BaCu2Sn6Te3P12S6 (P-1) was studied in ML-r²SCAN and r²SCAN+rVV10, where its static dielectric constant ε0 equals 24.5.

a molybdenum (110) contact to praseodymium oxyiodide (001) was studied in ML-r²SCAN+rVV10 with HSE06 band edges (remark: this method failed a lab check; 4f levels left out), where its electron injection barrier equals 1.07 eV.

Cu2SiO4 (Fddd) was studied in ML-r²SCAN+U, where its bulk modulus B0 equals 117 GPa.

A (100) slab of lanthanum neptunium oxide LaNpO4 (P21/c) (from the bulk band edges) was studied in ML-HSE06, where its ionization potential equals 5.40 eV.

the niobium cobalt iridium germanide Nb2CoIrGe2 (Pm) was studied in ML-r²SCAN, where its ΔEf equals -0.59 eV/atom.

magnesium oxide (100)/copper aluminum ditelluride (110), lattice match 2 was studied in ML-r²SCAN+rVV10 with HSE06 band edges, where its valence band step from CuAlTe2 to MgO equals -2.24 eV.

Within ML-r²SCAN+rVV10 with HSE06 band edges, a Te interstitial in ordered Zn0.5Hg0.5Te (I-42d) (remark: further charges may be stable) is found to have an acceptor level (0/-1) above Ev of 1.20 eV.

Within ML-r²SCAN, the Au–Ti exchange defect in Au2TiAl intermetallic (Fm-3m) (charge: 0) is found to have a ΔE for site exchange of a nearby atom pair of 0.98 eV.

Within ML-r²SCAN, Ta2Nb2Fe3Ir intermetallic (P21) is found to have an electron-phonon resistivity at 300 K of 71 μΩ-cm.

Within ML-r²SCAN+rVV10, amorphous Ga12Te77S11 (remark: a learned potential made the glass) is found to have a Young's modulus of elasticity of 21.2 GPa.

Within ML-r²SCAN, Ba2NiPtO6 (P31m) is found to have a modulus of elasticity in shear of 33.7 GPa.

Within ML-r²SCAN, BaZnOSe (Pca21) is found to have an electron effective mass m* of 0.276 m_0.

amorphous 73.4SiO2·11.4Y2O3·9.5B2O3·5.7La2O3 was studied in ML-r²SCAN+rVV10 (remark: a learned potential made the glass), where its density ρ equals 3.27 g/cm³.

Within ML-r²SCAN, a (010) slab of potassium praseodymium palladium oxide KPrPdO3 (Pnna) (remark: 4f levels left out) is found to have an ionization potential of 2.62 eV.

Within an ML model of the study of adsorption in HSE06 (starting from r²SCAN+rVV10's structures), the (0001) surface of LaTiZn4NiPt5 (P-3m1) is found to have a HSE06 adsorption energy of O of -0.52 eV.

Within ML-r²SCAN+rVV10, ordered Mg2.5Zn2.5CN2 (I4/mcm) is found to have a predicted band gap Eg of 0.00 eV.

Within ML-r²SCAN, a (101) slab of HfTi2Bi2Ir6S18 (I4mm) is found to have an E_surf of 0.76 J m⁻².

A (0001) slab of rubidium potassium ruthenium fluoride RbKRuF6 (P312) was studied in ML-r²SCAN, where its ionization potential equals 4.06 eV.

1L indium monoselenide supported on Ti2CCl2 was studied in ML-r²SCAN+rVV10 with HSE06 band edges (remark: this method failed a lab check), where its electron injection barrier equals 0.70 eV.

Zr3TaCo2Re3Os (Cm) was studied in ML-r²SCAN, where its bulk modulus B0 equals 231 GPa.

tetragonal barium titanate (110) on top of nickel chloride (0001) was studied in ML-r²SCAN+rVV10 (remark: this method failed a lab check), where its ideal work of separation equals 0.30 J m⁻².

Sc3Ag2Sn intermetallic (Cmmm) was studied in ML-r²SCAN, where its bulk modulus B0 equals 84 GPa.

Within ML-r²SCAN+rVV10, the rubidium potassium tin oxide RbKSn2O3 (P-3) is found to have a predicted band gap Eg of 1.63 eV.

A (0001) slab of PbBiO2F (P-3c1) was studied in ML-r²SCAN, where its E_surf equals 0.12 J m⁻².